Values estimated by a neural network for materials that may not exist (not calculations)

Calculations on β-Al1.5In0.25Ga0.25O3/β-Al0.25In0.25Ga1.5O3 on β-Ga2O3(010) with an ML model of a dielectric-dependent hybrid with spin–orbit coupling (remark: this method failed a lab check) yield a valence band offset (β-Al1.5In0.25Ga0.25O3 relative to β-Al0.25In0.25Ga1.5O3) of -0.20 eV.